tetragonal Ta2B(001) contact on tetragonal LaSF(101), coincidence cell 3 | ML-r2SCAN+rVV10 with HSE06 band edges (remark: this method failed a lab check) | Φ_Bn: -0.1 eV
amorphous Co79B13Zr8 | ML-r2SCAN meta-GGA (remark: a learned potential made the glass; the modulus is about 15% above a fully relaxed glass's) | E-modulus: 157 GPa
cubic LiCl(100)/cubic InP(111)A, coincidence cell 3 | ML-r2SCAN+rVV10 (remark: this method failed a lab check) | W_sep: 0.4 J m⁻²
Y2O3-MgO glass (molar ratio 65.3:34.7) | ML-r2SCAN+rVV10 (remark: a learned potential made the glass) | mass density ρ_m: 4.8 g/cm^3
CsLaTa2O7 [Pmc21], Vac_O | ML-DD-RSH-CAM (remark: further charges may be stable) | ε(0/+) − E_v: 5.2 eV
Na5YO4 [Pc] | ML-r2SCAN meta-GGA | optical dielectric constant calculated with r2SCAN: 2.8
Ca6Ni2B3Rh [P63/mmc], Rh migration by the vacancy mechanism, path: the easiest | ML-r2SCAN on a learned potential's paths | migration energy: 2.0 eV
Hg0.1875Zn0.8125S0.8125Te0.1875/Al0.4375Ga0.5625As0.5625P0.4375 on GaAs(001) | ML-HSE06 + spin-orbit coupling (remark: this method failed a lab check) | VBO (Hg0.1875Zn0.8125S0.8125Te0.1875 relative to Al0.4375Ga0.5625As0.5625P0.4375): -0.4 eV
BaSiBi [P1] | ML-r2SCAN, quasi-harmonic to first order | mean linear thermal expansion coefficient at 300 K from r2SCAN: 17 ppm/°C
Ta6Be2V3Ga3Ni3 [P42/mmc] | ML-r2SCAN meta-GGA | enthalpy of formation: -0.3 eV atom⁻¹
P-3m1 Ni2In3(01-11) on F-43m CdSe(110) | ML-r2SCAN+rVV10 with HSE06 band edges (remark: this method failed a lab check) | Φ_Bn: 0.0 eV
ZnSe0.3125Te0.6875/In0.5Ga0.5As on InP(001) | ML-HSE06 + spin-orbit coupling (remark: this method failed a lab check) | VBO (ZnSe0.3125Te0.6875 relative to In0.5Ga0.5As): -0.2 eV
Rb2KTlF4 [P2/m] | ML-r2SCAN meta-GGA | predicted band-gap energy: 4.5 eV
SrCa(O2)2 [Aem2] | ML-r2SCAN+rVV10 | bulk modulus: 90 GPa
Ga9GeAu7O19 [C2/c] | ML-r2SCAN meta-GGA (remark: without LO-TO splitting) | highest optical phonon frequency at Γ: 746 cm^-1
Sr2Co2SiC [Immm] | ML-HSE06 hybrid DFT | predicted band-gap energy: 0.0 eV